Surrogate-model predictions

When Re(i)^+1 in La2O3 (hexagonal) is calculated with estimated r2SCAN, the migration barrier is 1.85 eV.
We ran ML-predicted r2SCAN on Zn-site Cu with an adjacent Zn vacancy in charge state -2 in ZnSe [F-43m] (zinc-blende) and found that its migration barrier is 1.35 eV.
We ran estimated r2SCAN on Hf_Ga–V_Ga pair, q = -2 in GaP (zinc-blende) and found that its migration barrier is 2.14 eV.
When Ru migration by the interstitial mechanism in SiC [F-43m] (3C, charge 0) is calculated with ML-predicted HSE06, the diffusion barrier is 2.73 eV.